VPdAl2 (space group #123); ML-r2SCAN; visible light transmittance of a 10 nm film: 20 %
Ta7BiP (space group #129); ML-r2SCAN+rVV10; visible light transmittance of a 10 nm film: 21 %
HfTa2Si2 (space group Pmmn); ML-r2SCAN; visible light transmittance of a 10 nm film: 22 %
Sc2NiAu (space group #99); ML-r2SCAN; visible light transmittance of a 10 nm film: 40 %
CaRhBi (space group P3m1); ML-r2SCAN; visible light transmittance of a 10 nm film: 36 %
BaPdCuP2 (space group #119); ML-r2SCAN; visible light transmittance of a 10 nm film: 40 %
Sr2CaGa2Ge2 (space group #71); ML-r2SCAN; visible light transmittance of a 10 nm film: 27 %
Pd3GaSn (space group #11); ML-r2SCAN; visible light transmittance of a 10 nm film: 29 %
TiCoZnIn (space group #216); ML-r2SCAN; visible light transmittance of a 10 nm film: 23 %
Sr4Cu2AuZn (space group #166); ML-r2SCAN; visible light transmittance of a 10 nm film: 53 %
Zr35Nb5Al8Zn14N2 (space group #164); ML-r2SCAN; visible light transmittance of a 10 nm film: 21 %
LaGa3Bi2 (space group Cmmm); ML-r2SCAN; visible light transmittance of a 10 nm film: 15 %
Ti3CoAl2C (space group #227); ML-r2SCAN; visible light transmittance of a 10 nm film: 26 %
Mg15Zn6Ag9Au26 (space group #25); ML-r2SCAN; visible light transmittance of a 10 nm film: 34 %
Mg9Sc4In9Ag2 (space group P4/mmm); ML-r2SCAN; visible light transmittance of a 10 nm film: 19 %
MnNi2 (space group #61); ML-r2SCAN+rVV10; visible light transmittance of a 10 nm film: 19 %
MgNb2P4Ir6Rh4 (space group #137); ML-r2SCAN; visible light transmittance of a 10 nm film: 17 %
Ca10Zr2Sc6SnAu2 (space group #156); ML-r2SCAN; visible light transmittance of a 10 nm film: 39 %
La2AlZn2Sn6 (space group #88); ML-r2SCAN; visible light transmittance of a 10 nm film: 17 %
AcTi6Zn2Ga (space group #164); ML-r2SCAN; visible light transmittance of a 10 nm film: 20 %
Ta4Ru5Sn (space group #123); ML-r2SCAN; visible light transmittance of a 10 nm film: 18 %
Y2Pd3Cu (space group #166); ML-r2SCAN; visible light transmittance of a 10 nm film: 23 %
LaAu (space group Pm-3m); ML-r2SCAN; visible light transmittance of a 10 nm film: 31 %
Co2Cu3Al (space group #65); ML-r2SCAN; visible light transmittance of a 10 nm film: 26 %